A machine-learned model estimated all of the following values to approximate the stated functional; they are not calculations or measurements. Some random noise has been added.

Modelling a single Mg atom replacing Ge placed at the Bi-on-Ge(001) interface (remark: an idealized interface) with ML-estimated r2SCAN, one finds that the best-site segregation energy (interface minus semiconductor interior) is -1.2 eV.
ML-estimated HSE06 predicts the pairing energy (isolated neutral defects minus neutral pair, positive if bound) for a complex of the Pt_Ge substitutional defect and the Pd interstitial at nearest-neighbour separation in SiGe, ordered as zinc blende (the real alloy is random) to be 1.3 eV.
In this work, the segregation energy for one Sn atom in place of a host Ge atom at the interface of HfSi2 (C49) on Ge(110) (remark: an idealized interface) at the ML-estimated r2SCAN level is -0.1 eV.
The defect-pair binding energy that ML-estimated HSE06 assigns to one O atom in an interstitial position taken up by the Sn monovacancy in rutile SnO2 (remark: all defects neutral) is 3.35 eV.
At the ML-estimated r2SCAN+rVV10 level, the relaxed separation work (lower of the values for leaving the impurity on the film or on the substrate) for ReO3(110) (rhenium trioxide structure) coated with Au(111), with C at an areal density of 6.3 nm^-2 at the boundary (remark: this method has passed no lab check, and failed one on pairs that react) is 0.2 J/m².
